Predictions of a model fitted to DFT for possibly hypothetical materials

At the ML-r2SCAN level, HfGa2Ir3W5 (P3m1) shows a spectral reflectance R(λ) at 550 nm of 53.3 %. At the ML-r2SCAN+rVV10 level, the monoclinic NbSe₃(001)/hexagonal YCuO₂(10-10) interface shows an interfacial dipole of 0.63 eV.